compound & symmetry & theory & ε(0) \\
\hline
Ag2CdGeSeTe3 & Cm & ML-r²SCAN and r²SCAN+rVV10 & 14 \\
orthorhombic Ba₂ReO₆ & Cmc2₁ & ML-r²SCAN+U and HSE06 & 15 \\
triclinic Ni₃Ga₄O₉ & P-1 & ML-r²SCAN & 11 \\
orthorhombic Ba₂AlVO₅ & Ima2 & ML-r²SCAN+U and HSE06 & 14 \\
cubic AcAlO₃ & Pm-3m & ML-r²SCAN & 25 \\
La2YScSe6 & P21/c & ML-r²SCAN & 22 \\
DyAlO3 & Imma & ML-r²SCAN & 22 \\
monoclinic molybdenum dichloride dioxide (MoO₂Cl₂) & Cc & ML-r²SCAN and r²SCAN+rVV10 & 7 \\
meridianiite (MgSO₄·11H₂O) & - & ML-r²SCAN & 5.0 \\
triclinic Y₂Co(SO₄)₂(TeO₃)₂ & P-1 & ML-r²SCAN+U and HSE06 & 8 \\
tetragonal LiAlGeS₄ & I-4 & ML-r²SCAN & 7 \\
monoclinic Na₃Mg₂Zn₂Cd₃As₇ & Pm & ML-r²SCAN & 21 \\
tetragonal SmIn₆Sn₃O₁₆F & P4/nmm & ML-r²SCAN and r²SCAN+rVV10 & 16 \\
Bi12RuO20 & I23 & ML-r²SCAN & 46 \\
orthorhombic Ca₆Sm₂Co₄O₁₅ & C222₁ & ML-r²SCAN+U and PBEsol+U & 24 \\
monoclinic Ba₃Al₁₄O₂₄ & Cm & ML-r²SCAN & 11 \\
Fe2MoRh3O10 & Pc & ML-r²SCAN+U and HSE06 & 22 \\
monoclinic CuFe₂(As₂O₇)₂ & P2₁/c & ML-r²SCAN+U and HSE06 & 9 \\
rhombohedral molybdenum trioxide (MoO₃) & R3c & ML-r²SCAN & 20 \\
tetragonal Na₃Al(O₂)₄ & I-42m & ML-r²SCAN & 8 \\
monoclinic Sr₃Fe₂MoO₉ & C2/m & ML-r²SCAN+U and PBEsol+U & 58 \\
cubic iron mononitride (FeN) & F-43m & ML-PBEsol+U & 24 \\
trigonal PdSiSe₃ & P-31c & ML-r²SCAN and r²SCAN+rVV10 & 11 \\
monoclinic YCrF₆ & C2/m & ML-r²SCAN+U and HSE06 & 6.0 \\